Estimates, from a fitted model

For each compound: ML-estimated band gap [eV]; ML-estimated highest phonon frequency [cm-1]; ML-estimated atomic volume [Å³]
CsSmBaSe3 is 2.83, 178, 34.7
Ti₀.₉₅Sn₀.₀₅Co₂O₄ (titanium tin cobalt oxide) is 2.18, 724, 10.75
LiCeSe2 is 2.06, 269, 24.6
Cd₀.₁Zn₀.₉S (cadmium zinc sulfide) is 3.39, 338, 20.3
InCuMn2Se4 is 1.99, 230, 24.7
Li₁₂Ca₉In₄P₁₄ (lithium calcium indium phosphide) is 1.78, 399, 20.0
CuCr₀.₂₉Al₀.₇₁Te₂ (copper chromium aluminum telluride) is 0.94, 334, 26.4
Co₀.₀₃Ni₀.₉₇Cr₂O₄ (cobalt nickel chromium oxide) [Fddd] is 2.84, 686, 10.15
Sc₃Hg₂Ag₃W₆O₂₆ is 2.95, 918, 12.85
SmTlAgBiSe₄ is 0.81, 174, 27.0
Ag₆Be₃Ge₅Se₁₄ is 1.81, 506, 22.7
N₂OSeTe₀.₅S₀.₅Cl₂ is 2.61, 1617, 22.4
Cs₀.₈Rb₀.₂SbTa₂S₆ is 1.25, 427, 25.7
Sr₃GdB₃O₉ is 6.03, 1264, 12.84
Mg₀.₆₁Mn₀.₃₉TiN₂ (magnesium manganese titanium nitride) is 1.30, 703, 9.81
Ba₂Zn₀.₃Hg₀.₇Se₃ (barium zinc mercury selenide) is 2.06, 209, 30.8
Eu₀.₉Sm₀.₁BiW₂O₉ is 3.68, 956, 13.83
Ba₆.₉₆Hg₀.₀₄O₁₂Br₂ is 3.29, 650, 18.20
Yb(BO2)3 is 4.50, 1458, 9.66
CaBiBrO₂ is 3.45, 571, 20.1
Na3ScGe2O7 is 5.01, 853, 13.39
Ag₂B₂S₅ is 2.58, 968, 18.99
Ga₀.₀₆Ag₁.₉₄CO₃ is 2.70, 1532, 12.70
Zn₁.₀₃Cd₁.₉₇P₂ (zinc cadmium phosphide) is 0.93, 296, 20.8
Sn₀.₉₉Y₀.₀₁O₂ (tin yttrium oxide) is 3.88, 784, 11.87
KLi₂VS₄ (potassium lithium vanadium sulfide) is 2.12, 520, 22.5
Tl₂Cd₃Se₄ (thallium cadmium selenide) is 1.70, 194, 27.3
SmBi₃O₆ (samarium bismuth oxide) is 2.65, 618, 16.38
Yb₀.₀₅Er₀.₉₅BiW₂O₉ is 3.35, 940, 13.67
CuInS₀.₅₆Se₁.₄₄ is 1.10, 301, 23.3
La₀.₉Nd₀.₁H₃ (lanthanum neodymium hydride) is 1.96, 1553, 11.24
Mg4Sb3 is 0.73, 249, 26.5